The following values are all machine-learning estimates of the named functional's results, rather than calculations or measurements. Some random noise has been added.

The association energy (energy released on pairing) for neutral defects for Li on Al's site next to Pt on La's site in rhombohedral LaAlO3 (R-3c), according to ML-predicted hybrid DFT (HSE06), is about 0.9 eV.
ML-predicted DFT (r2SCAN) interfacial segregation energy (energy at the preferred interface site, taking the semiconductor interior as zero) for a single H interstitial placed at the VSi<sub>2</sub> (CrSi2 type)-on-Si(110) interface (remark: an idealized interface): -1.1 eV.
[ML-predicted DFT (r2SCAN)] The energy of segregation (dopant at the optimal interface site minus dopant in the semiconductor) for As on the Si sublattice at the boundary between Si(001) and a film of V<sub>3</sub>B<sub>2</sub> (remark: an idealized interface) is -0.7 eV.
Within ML-predicted DFT (r2SCAN), the work of separation after relaxation for Re(0001) bonded to MgO(110) (rock salt structure) with 12.6 atoms of B per square nanometre in between (remark: not checked against measurements) comes to about 2.2 J/m².
The incremental binding energy (separate cluster and interstitial minus the combined complex, all neutral) obtained with ML-predicted hybrid DFT (HSE06) for the complex formed when one C atom in an interstitial position joins a vacancy with one Bi on neighbouring lattice sites in diamond cubic silicon is about 4.59 eV.
For the segregation energy (negative when the best interface site is more stable than a site inside the semiconductor) for an extra C atom between lattice sites located at the Ge(111)/Pt boundary (remark: an idealized interface), the ML-predicted DFT (r2SCAN) value is about -1.59 eV.
In the case of an interface holding B at a dose of 1.0e15 cm^-2 between TiAl(101) and CaO(001) (rock salt structure) (remark: this method failed a lab check: a work of adhesion's change between two substrates), the relaxed work of adhesion from ML-predicted r2SCAN+rVV10 is about 1.1 J/m².
ML-predicted DFT (r2SCAN) | the interface between Tl(0001) and SiO<sub>2</sub>(001) (α-cristobalite structure) containing 4.2 C atoms per square nanometre (remark: not checked against measurements) | relaxed work of adhesion | 0.3 J/m²
When Cl at an interstitial site attached to a dopant-vacancy complex of composition GeV in Si (remark: all defects neutral) is treated with ML-predicted hybrid DFT (HSE06), the stepwise interstitial binding energy is 3.8 eV.
The ML-predicted hybrid DFT (HSE06) prediction for the binding energy of the complex (neutral defects, energy cost of separating the pair) of the (Bi_Ge + Pt_Si) complex in zinc-blende SiGe (long-range-ordered alloy) is about 1.5 eV.
For the work of separation (relaxed, with the impurity staying on whichever surface gives the lower energy) for TiN(001) bonded to PtSi(011) (MnP structure) with N at 11.1 atoms per nm² in between (remark: this method has passed no lab check, and failed one on pairs that react), the ML-predicted r2SCAN+rVV10 value is 0.7 J/m².
For a system consisting of oxygen replacing tellurium paired with phosphorus replacing tellurium (O_Te–P_Te) in cubic CdTe, the ML-predicted hybrid DFT (HSE06) E_bind (positive if bound) for neutral pair from neutral constituents is -0.2 eV.
If you need the pair binding energy for neutral defects (energy released on pairing) for F on Si's site next to Nb on Si's site in diamond cubic Si (Fd-3m), ML-predicted hybrid DFT (HSE06) gives 2.6 eV.
